Estimates, from a fitted model

# ML-estimated C_44 [gigapascals]; ML-estimated highest phonon frequency [cm^-1]; ML-estimated volume per atom [Å³]
Sr3H10O8: 16 4149 10.0
EuS12: 7.3 547 26
CeRhGa5 intermetallic: 58 258 18.5
cobalt chloride CoCl: 10 294 18.7
Rb2AgBiCl6: 7.9 276 30
Si0.095Ga0.855Pd: 50 312 14.8
AlZnNi: 73 352 13.2
calcium barium oxide Ca0.97Ba0.03O: 77 361 14.2
potassium barium fluoride KBaF3: 15 303 20
silver mercury sulfide Ag4Hg5S7: 12 349 22
ytterbium chromium silicide Yb4CrSi12: 78 436 16.9
SrLiBrCl2: 15 270 25
Ti0.9V0.1 intermetallic: 47 273 17.2
CrAlCo intermetallic: 110 370 12.3
Y2Pd2CCl6: 10 905 24
Ag2Rh intermetallic (I4/mmm): 67 194 15.8